compound, symmetry, functional, predicted minimum direct band gap with spin-orbit coupling [eV]
In₁₀CuPdS₁₆, #7, ML-r²SCAN, 0.41
C6H7NO2, P-1, ML-HSE, 4.10
LiSbBr₆, #12, ML-HSE, 1.59
C₁₈H₁₄CuBr₂PS, #2, ML-HSE, 3.25
LuNaO₂, #123, ML-GW (G0W0@r2SCAN), 6.13
Fr₂KTlBr₆, #64, ML-HSE, 2.38
Ba₂Sr₂Bi₂O, #139, ML-r2SCAN+rVV10, 0.30
CaPbF₆ (calcium hexafluoroplumbate(IV)), #225, ML-r²SCAN, 4.78
Rb4Ba4U2GaS14, P21, ML-HSE, 1.80
Ba₂AlTaO₆ (barium aluminum tantalate), #225, ML-r²SCAN, 3.99
RbAu₂F₇, #15, ML-r²SCAN, 2.44
Ca₃Si₂MnO₉, #164, ML-HSE, 2.99
Sb6Te2S6O, P-4, ML-r2SCAN+rVV10, 0.96
Sr₂GeSe₃, #71, ML-r2SCAN+rVV10, 1.63
LiRbO, #59, ML-HSE, 3.60
TiSn₂Te₆, #38, ML-HSE, 0.46
SbF₃ (Swarts reagent), #148, ML-r²SCAN, 5.21
K2Rb4Li3Sb3Te12, P-1, ML-HSE, 1.25
Sc₃GaO₆, #206, ML-GW (G0W0@r2SCAN), 5.44
BiInTe₃, #148, ML-HSE, 0.53
Ca3SrBi2O9, P-3m1, ML-r²SCAN, 1.25
Ca₃PtP₂, #62, ML-HSE, 0.37
GeTa₂Ir₃Sb₃, #9, ML-HSE, 1.51
TlSb₄F₁₃, #87, ML-HSE, 5.92